Estimates, from a fitted model

For each compound: ML-estimated formation energy [eV/atom]; ML-estimated melting point [K]; ML-estimated volume per atom [Å³]; ML-estimated thermal conductivity k [W/(m K)]
SrZr13 is -0.03 1700 24.4 12
Sn0.75Mn0.25Te2 is -0.26 830 30.7 0.9
Li2KLuBr6 is -2.00 840 29.1 0.64
CuIn0.2Ga0.8O2 is -1.55 1600 11.73 4.7
Cu3Sb2 is -0.05 940 17.62 30
KAg9Te5 is -0.23 1100 24.9 0.21
TaAl0.59Cu1.41 is -0.19 1500 14.27 17
Sr3ZnGa4O10 is -2.56 1800 14.55 2.7
Li3As11Ta6 is -0.57 1600 18.08 6.2
PtBr is -0.21 780 23.4 9
GdTe13 is -0.22 800 33.0 4.3
Lu4Al2O9 is -3.75 2400 12.85 5.7
KH2PO is -0.94 500 15.60 1.4
CdPb2 is 0.01 490 27.4 27
Sc7Sb4 is -0.99 2200 22.9 5.1
YAlS3 is -1.87 1400 21.8 1.6